At the ML-DFT (r2SCAN) level, tetragonal Pd3CuZn2S3O3 [P4mm, No. 99] shows an atomisation energy per atom of 3.76 eV/atom.

At the ML-DFT (r2SCAN) level, cubic FePtPdMn [I-43m, No. 217] shows an atomisation energy per atom of 4.80 eV/atom.

According to ML-DFT (r2SCAN), triclinic MnAg3Sb2S6 [P-1, No. 2] has an atomisation energy per atom of 3.23 eV/atom.

At the ML-DFT (r2SCAN) level, monoclinic CoFe4MnSi2 [Cm, No. 8] shows an atomisation energy per atom of 4.68 eV/atom.

At the ML-r2SCAN+rVV10 level, monoclinic ZnTe2 [P2_1/c, No. 14] shows an atomisation energy per atom of 2.45 eV/atom.

At the ML-r2SCAN+rVV10 level, tetragonal CuCsKAsS4 [I-4, No. 82] shows an atomisation energy per atom of 3.43 eV/atom.

According to ML-DFT (r2SCAN), monoclinic Au3TeSn [C2/m, No. 12] has an atomisation energy per atom of 3.19 eV/atom.

According to ML-r2SCAN+rVV10, cubic La2Pb2O7 [Fd-3m, No. 227] has an atomisation energy per atom of 5.51 eV/atom.